# Approximate values from a learned model for materials that may not exist (not first-principles results)

When ScRh2ZnP (space group P4/nmm) is calculated with ML-r2SCAN, the bulk modulus is 167 GPa.
We ran ML-r2SCAN+rVV10 with HSE06 band edges on PbTe(100) deposited on BaSiO3(001) and found that its valence offset (film less substrate) is 2.9 eV.
We ran ML-DD-r2SCANH on BeSiO3 (space group Cc) and found that its estimated band gap is 10.5 eV.
When AlNaK4P2 (space group Ibam, No. 72) is calculated with ML-r2SCAN, the formation energy is -0.4 eV per atom.
We ran ML-HSE06 on Ru6Pd2Al9Mg (space group Pban, No. 50) and found that its estimated band gap is 0.0 eV.
When C16H15N3OS (space group P-1, No. 2) is calculated with ML-PBE0, the electronic permittivity is 2.9.
We ran ML-r2SCAN on Pd4Sn5V5Ca2 (space group P4/mmm, No. 123) and found that its estimated band gap is 0.0 eV.
We ran ML-rev-vdW-DF2 on BaCaGeTe4 (space group I-4) and found that its estimated band gap is 0.5 eV.